Rh2Pt14Ga3 (R-3m), (10-14) surface
functional: ML-DFT (r2SCAN)
work function: 5.2 eV

amorphous Zr0.37La0.27Al0.23P0.13O1.815
functional: ML-r2SCAN+rVV10
remark: a learned potential made the glass
formation energy: -3.5 eV/atom

bilayer Mo2GeAsNb2
functional: ML-r2SCAN+rVV10
remark: this method failed a lab check
work of separation: 0.44 J/m²

Ni3Pb on amorphous Al2O3
functional: ML-DFT (r2SCAN)
remark: a learned potential made the glass; this method failed a lab check
effective work function: 4.2 eV

Ca4Zr3TiO12 (I4mm)
functional: ML-r2SCAN+rVV10
shear modulus: 79 GPa

Sc2Te3 (R-3c)
functional: ML-r2SCAN+rVV10
energy of formation: -1.4 eV/atom

amorphous Ga7Se61Si6Te26
functional: an ML model of a learned potential
density: 4.5 g/cm³

amorphous Hf0.45Al0.33Pb0.22O1.615
functional: ML-r2SCAN with HSE06's shift
remark: a learned potential made the glass; this method failed a lab check
estimated Tauc gap: 4.0 eV